Q: What does ML-HSE06 give for a Mg antisite on the Se site in MgSe (space group F-43m, cubic) (remark: further charges may be stable)?
A: The ε(-/0) − E<sub>v</sub> is 3.49 eV.

Q: What does ML-HSE06 give for the Mg self-interstitial in MgCeN<sub>2</sub> (space group Pnma, orthorhombic) (remark: further charges may be stable)?
A: The ε(-/0) − E<sub>v</sub> is 1.91 eV.

Task: estimate the ML-r2SCAN with HSE06 band edges result for the O self-interstitial in Gd<sub>2</sub>Si<sub>2</sub>O<sub>7</sub> (space group C2/m, monoclinic) (remark: further charges may be stable).
Answer: ε(-/0) − E<sub>v</sub> 2.54 eV

Q: What does ML-r2SCAN give for Hf on Al's site in Al2O3 (space group R-3c) (remark: further charges may be stable)?
A: The ε(-/0) − E<sub>v</sub> is 7.51 eV.

Q: What does ML-HSE06 give for a Co-on-Ge substitution in wurtzite-derived CdGeN<sub>2</sub> (remark: further charges may be stable)?
A: The ε(-/0) − E<sub>v</sub> is 1.19 eV.

Task: estimate the ML-r2SCAN with HSE06 band edges result for an As-on-Sn substitution in kesterite-type SnZnCu<sub>2</sub>S<sub>4</sub> (remark: further charges may be stable).
Answer: ε(-/0) − E<sub>v</sub> 1.14 eV

Q: What does ML-HSE06 give for a Sn-on-Sb substitution in Ga<sub>2</sub>SbAs (space group P-4m2, tetragonal) (remark: further charges may be stable)?
A: The ε(-/0) − E<sub>v</sub> is 0.01 eV.

Task: estimate the ML-r2SCAN+rVV10 with HSE06 band edges result for a missing Au atom in AuLa<sub>2</sub>Cs<sub>3</sub>S<sub>4</sub> (space group P2<sub>1</sub>/m, monoclinic) (remark: further charges may be stable).
Answer: ε(-/0) − E<sub>v</sub> 0.98 eV

Task: estimate the ML-r2SCAN with HSE06 band edges result for Li on Ca's site in CaTi2O5 (space group Pbam) (remark: further charges may be stable).
Answer: ε(-/0) − E<sub>v</sub> 1.06 eV

Task: estimate the ML-r2SCAN with HSE06 band edges result for a missing Cs atom in CsSr(P<sub>3</sub>)<sub>3</sub>·H<sub>2</sub>O (space group P-1, triclinic) (remark: further charges may be stable).
Answer: ε(-/0) − E<sub>v</sub> 0.53 eV

Task: estimate the ML-r2SCAN with HSE06 band edges result for a Ga-on-Sn substitution in SnZnAsP (space group Cc, monoclinic) (remark: further charges may be stable).
Answer: ε(-/0) − E<sub>v</sub> 0.00 eV

Task: estimate the ML-r2SCAN with HSE06 band edges result for a Ge antisite on the Be site in CdBeGe<sub>2</sub>Sb<sub>4</sub> (space group I-4, tetragonal) (remark: further charges may be stable).
Answer: ε(-/0) − E<sub>v</sub> 0.64 eV